Compound	Theory	Remark	Conduction-band edge of the insulator above that of the semiconductor [eV]
Mg0.9Ta0.1O0.7N0.3/SiGe stack	ML-r2SCAN with hybrid band edges	a learned potential made the glass; this method failed a lab check	1.23
AlNdO3/Ge stack	ML-r2SCAN with hybrid band edges	a learned potential made the glass; this method failed a lab check; 4f levels left out	2.87
Lu0.9Al0.1O1.5/4H-SiC stack	ML-r2SCAN with hybrid band edges	a learned potential made the glass; this method failed a lab check	0.15
Sc0.7Si0.3N1.1/Si stack	ML-r2SCAN with hybrid band edges	a learned potential made the glass; this method failed a lab check	0.88
amorphous Ta2Ge2O9 on GaN	ML-r2SCAN with hybrid band edges	a learned potential made the glass; this method failed a lab check	1.52
LaTaO4/Si stack	ML-r2SCAN with hybrid band edges	a learned potential made the glass; this method failed a lab check	1.46
amorphous Si0.5Ti0.5O1.71N0.19 on Ga2AsSb	ML-r2SCAN with hybrid band edges	a learned potential made the glass; this method failed a lab check	1.73
HfxZr1−xO2 (x = 0.6)/1L MoSe2 stack	ML-r2SCAN with hybrid band edges	a learned potential made the glass; this method failed a lab check	1.68
Si0.7Ca0.3O1.7/1L MoS2 stack	ML-r2SCAN with hybrid band edges	a learned potential made the glass; this method failed a lab check	3.02
Dy0.8Hf0.2O1.6/1L WSe2 stack	ML-r2SCAN with hybrid band edges	a learned potential made the glass; this method failed a lab check; 4f levels left out	2.57
Si0.7In0.3O1.13N0.48/4H-SiC stack	ML-r2SCAN with hybrid band edges	a learned potential made the glass; this method failed a lab check	-0.03
Tm0.9La0.1O1.5/1L WS2 stack	ML-r2SCAN with hybrid band edges	a learned potential made the glass; this method failed a lab check; 4f levels left out	3.04
NbDyO4/GaN stack	ML-r2SCAN with hybrid band edges	a learned potential made the glass; this method failed a lab check; 4f levels left out	1.10
Th0.6Si0.4O1.22N0.52/4H-SiC stack	ML-r2SCAN with hybrid band edges	a learned potential made the glass; this method failed a lab check	1.02
Sc0.6Si0.4O1.7/1L MoS2 stack	ML-r2SCAN with hybrid band edges	a learned potential made the glass; this method failed a lab check	2.65
Nb0.7Hf0.3O2.35/GaN stack	ML-r2SCAN with hybrid band edges	a learned potential made the glass; this method failed a lab check	0.93
Ti0.8Y0.2O1.9/GaN stack	ML-r2SCAN with hybrid band edges	a learned potential made the glass; this method failed a lab check	0.74
amorphous Lu0.6Si0.4O1.03N0.44 on 4H-SiC	ML-r2SCAN with hybrid band edges	a learned potential made the glass; this method failed a lab check	0.93
Zn0.9Ta0.1O0.7N0.3/GaN stack	ML-r2SCAN with hybrid band edges	a learned potential made the glass; this method failed a lab check	-0.47
SrxZn1−xO (x = 0.6)/GaN stack	ML-r2SCAN with hybrid band edges	a learned potential made the glass; this method failed a lab check	0.64
Sc0.5Nd0.5O0.91N0.39/InP stack	ML-r2SCAN with hybrid band edges	a learned potential made the glass; this method failed a lab check; 4f levels left out	1.84
Nb0.7Ta0.3O2.5/4H-SiC stack	ML-r2SCAN with hybrid band edges	a learned potential made the glass; this method failed a lab check	-0.09
amorphous Al0.9Hf0.1O1.6 on GaN	ML-r2SCAN with hybrid band edges	a learned potential made the glass; this method failed a lab check	2.56
amorphous Ba2Ta2O7 on GaAs	ML-r2SCAN with hybrid band edges	a learned potential made the glass; this method failed a lab check	1.93
Hf0.6Ta0.4O1.6N0.4/Si stack	ML-r2SCAN with hybrid band edges	a learned potential made the glass; this method failed a lab check	0.65
TaO1.82P0.45/AlGaAs2 stack	ML-r2SCAN with hybrid band edges	a learned potential made the glass; this method failed a lab check	0.40
Be0.6Zr0.4O1.4/InSb stack	ML-r2SCAN with hybrid band edges	a learned potential made the glass; this method failed a lab check	3.34
SnxHf1−xO2 (x = 0.6)/1L WSe2 stack	ML-r2SCAN with hybrid band edges	a learned potential made the glass; this method failed a lab check	-0.90
Sm2O3/GaN stack	ML-r2SCAN with hybrid band edges	a learned potential made the glass; this method failed a lab check; 4f levels left out	1.16
P2O5/1L WS2 stack	ML-r2SCAN with hybrid band edges	a learned potential made the glass; this method failed a lab check	2.28
Al0.7Zr0.3O1.2N0.3/GaN stack	ML-r2SCAN with hybrid band edges	a learned potential made the glass; this method failed a lab check	1.70
PTmO4/4H-SiC stack	ML-r2SCAN with hybrid band edges	a learned potential made the glass; this method failed a lab check; 4f levels left out	2.65